Approximate values: calculated results with some random noise added.

Applied to Mg at the Hf position adjacent to Mg at the Hf position in ordered Hf0.5Zr0.5O2 (No. 7, an ordered alloy) (remark: the host may rearrange around Mg_Hf–Mg_Hf(0); the host may rearrange around Mg_Hf–Mg_Hf(-2)), approximate HSE06 gives the ε(0/-2) − E_v as about 1.30 eV.
The approximate HSE06 value of the ε(-2/-3) − E_v for substitutional C adjacent to substitutional C in Ge is 1.4 eV.
The approximate HSE06 value of the ε(0/-2) − E_v for substitutional Al adjacent to substitutional As in C (No. 227) (remark: at or just beyond a band edge in HSE06) is about 5.3 eV.
For the ε(+2/0) − E_v of F on C's site next to vanadium (V, which isn't a vacancy) on Si's site in 4H-SiC (P63mc), approximate r²SCAN yields about 1.00 eV.
As for Fe at the Ga position adjacent to Zn at the Ga position in monoclinic Ga2O3, the ε(+2/+1) − E_v with approximate HSE06 comes out at about 0.51 eV.
The table lists the approximate HSE06 ε(+2/+1) − E_v for Li on Ga's site next to a vacancy of O in β-Ga2O3 (C2/m) as about 0.48 eV.
Based on approximate HSE06, the ε(0/-1) − E_v for Ge at the Y position adjacent to Zr at the Y position in cubic Y2O3 (No. 206) is estimated at 4.7 eV.
Within approximate PBE0, the ε(-6/-7) − E_v for Mg on Hf's site next to Ta on Hf's site in HfO2 (Pca21) (remark: some electrons of Mg_Hf–Ta_Hf(-6) may be the host's own; Mg_Hf–Ta_Hf(-6) may not be converged; some electrons of Mg_Hf–Ta_Hf(-7) may be the host's own; Mg_Hf–Ta_Hf(-7) may not be converged) comes to about 6.82 eV.
The approximate HSE06 number for the ε(+2/+1) − E_v of S on C's site next to Si on C's site in 4H-SiC (P63mc) is 2.20 eV.
The ε(0/-1) − E_v for Sn at the Hf position adjacent to interstitial F in monoclinic HfO2 (No. 14) (remark: Sn_Hf–F_i can rearrange into a lower defect), according to approximate HSE06, is 0.7 eV.
Approximate PBE0 predicts the ε(+2/+1) − E_v for Ti at the Hf position adjacent to interstitial H in ordered Hf0.5Zr0.5O2 (No. 7, an ordered alloy) to be about 0.4 eV.
The ε(0/-1) − E_v for a vacancy of As next to a vacancy of B in cubic BAs (F-43m) (remark: v_As–v_B(-1) can rearrange into a lower defect; v_As–v_B can rearrange into a lower defect), according to approximate HSE06, is 0.33 eV.
Approximate HSE06 predicts the ε(+1/0) − E_v for Si at the B position adjacent to a N-site vacancy in h-BN (No. 194) (remark: Si_B–v_N(0) has rearranged away from the named sites) to be about 1.57 eV.
